# Values estimated by a neural network for possibly hypothetical materials

ML-DFT-HSE06 predicts that orthorhombic CoMgAlSi (Pmmm, #47) has a predicted band gap of 0.0 eV.
ML-DFT-r2SCAN gives the (133) surface of NiAu3 (Cmmm) a vacuum work function of 5.1 eV.
ML-r2SCAN+D3 gives a-Ge32Sb17Se51 (remark: a learned potential made the glass) a predicted bandgap without tail states of 1.4 eV.
ML-r2SCAN+rVV10 with HSE06 band edges gives a Mg_In center in rhombohedral BiInSe3 (R3m, #160) (remark: further charges may be stable) a trap level E_t − E_v (0/-1) of 0.0 eV.
ML-r2SCAN+rVV10 with HSE06 band edges predicts that Fm-3m HoN(100) covered by Pm-3m TmTl(100) (remark: this method failed a lab check; 4f levels left out) has a Schottky barrier Φ_n of -0.3 eV.
ML-DFT-HSE06 predicts that tetragonal SrZnGe2P4 (I-4, #82) has a formation energy of -0.3 eV/atom.
ML-DFT-r2SCAN predicts that tetragonal MgP2N4 (I-42d, #122) (remark: without LO-TO splitting) has a highest phonon wavenumber at q = 0 (without LO–TO splitting) of 1167 1/cm.
ML-DFT-HSE06 predicts that monoclinic Pb2GeMgSe4 (P2/m, #10) has a predicted band gap of 0.3 eV.
ML-HSE06 with spin–orbit coupling predicts that Si0.25Ge0.75/Si0.96875Ge0.03125 on Si0.75Ge0.25(110) (remark: this method failed a lab check) has a conduction-band edge of Si0.96875Ge0.03125 above that of Si0.25Ge0.75 of -0.3 eV.
ML-r2SCAN with hybrid band edges predicts that GaN covered by Hf0.9B0.1O1.42N0.35 (remark: a learned potential made the glass; this method failed a lab check) has a conduction-edge offset (Hf0.9B0.1O1.42N0.35 relative to GaN) of 1.5 eV.
ML-r2SCAN+rVV10 predicts that triclinic Ca3Al10Sb6As6 (P-1, #2) (remark: without LO-TO splitting) has a highest phonon wavenumber at q = 0 (without LO–TO splitting) of 381 1/cm.
ML-DFT-r2SCAN gives In solute in Ru at 750 K a grain boundary segregation free energy of -0.7 eV.
ML-RPBE predicts that the orthorhombic Li4Sc3Sb4 (121) surface (Immm, #71) has a DFT-RPBE adsorption energy E_ads of H of -0.3 eV.
an ML model of a dielectric-dependent hybrid with spin–orbit coupling gives the β-AlGaO3/β-Al0.5In0.25Ga1.25O3 heterojunction (substrate: β-Al0.25Ga1.75O3(001)) (remark: this method failed a lab check) a conduction-band edge of β-Al0.5In0.25Ga1.25O3 above that of β-AlGaO3 of -0.7 eV.
ML-r2SCAN+rVV10 predicts that P4/mmm TiAl(110) grown on P-6m2 MoP(10-10) (remark: this method failed a lab check) has a work per unit area to separate the interface into two free surfaces of 3.5 J m-2.
an ML model of the study of a defect (r2SCAN, against HSE06's band edges) predicts that a H_i center in tetragonal CuZn2GaSe4 (I-42m, #121) (remark: further charges may be stable) has a defect formation energy E_f (E_F at midgap, most favorable chemical potentials) of 1.9 eV.